1. FeRu4Si (P-6m2): ML-r2SCAN average interband ε₂ between 800 and 2500 nm 73
2. Mg<sub>3</sub>ScB<sub>2</sub> (P6/mmm): ML-r2SCAN average interband ε₂ between 800 and 2500 nm 30
3. Sn<sub>4</sub>PdRu<sub>3</sub>Ca<sub>2</sub> (P-4m2): ML-r2SCAN average interband ε₂ between 800 and 2500 nm 38
4. Mg<sub>4</sub>Ga<sub>2</sub>Sn<sub>6</sub>B<sub>3</sub>Ru<sub>12</sub> (P4/mmm): ML-r2SCAN average interband ε₂ between 800 and 2500 nm 21
5. PdCa<sub>2</sub>Ge (Amm2): ML-r2SCAN average interband ε₂ between 800 and 2500 nm 14
6. AlCu<sub>2</sub>Tb (Fm-3m): ML-r2SCAN average interband ε₂ between 800 and 2500 nm 24
7. ZnAuNbTa (Cmm2): ML-r2SCAN average interband ε₂ between 800 and 2500 nm 49
8. Ru<sub>10</sub>Pd<sub>6</sub>Cu<sub>9</sub>Y<sub>8</sub>La<sub>12</sub> (P2/m): ML-r2SCAN average interband ε₂ between 800 and 2500 nm 41